rhombohedral Ni2MnTiO6 in R3 by ML-r²SCAN+U => effective mass of holes 4.4 m₀
trigonal WBe2C2 in P-3m1 by ML-HSE06 => predicted band gap Eg 0.00 eV
ZnPdF6(01-12) [R-3]/magnesium fluoride (100) [P4_2/mnm] by ML-r²SCAN+rVV10 with HSE06 band edges => valence band offset ΔEv (positive if lower in the substrate) 0.79 eV
hexagonal Ga3ZnAlS7 in P6_3, Cr-on-Zn substitution (CrZn), at the allowed chemical potentials that minimize its formation energy by ML-r²SCAN with HSE06 band edges (remark: further charges may be stable) => defect formation enthalpy with the Fermi energy at midgap 0.59 eV
orthorhombic BaAg2In5 in Immm by ML-r2SCAN => ωp 4.75 eV
Fddd BaAu2P4(001) on P63/mmc Ru(10-11), fit 3 by ML-r²SCAN+rVV10 (remark: this method failed a lab check) => separation work 3.45 J/m²
B12H14GeN6S2 in P1 by ML-r²SCAN+rVV10 => predicted band gap Eg 3.01 eV
FrNiF3 in R-3m, (01-12) surface, from the bulk band edges by ML-r²SCAN+U => ionization potential 6.19 eV
bilayer PtAsSe3 by ML-r²SCAN+rVV10 (remark: this method failed a lab check) => interfacial work of separation 0.369 J/m²
monoclinic Ca2NbN3 in C2/c by ML-r2SCAN => total (electronic + ionic) dielectric constant 20.9
TiN(001) on RuO2(101) (rutile structure) by ML-r²SCAN+rVV10 (remark: this method failed a lab check) => ideal work of separation (W_sep) 2.64 J/m²
monoclinic BaCa3Te4O16 in P2 by ML-r2SCAN => predicted band gap Eg 2.99 eV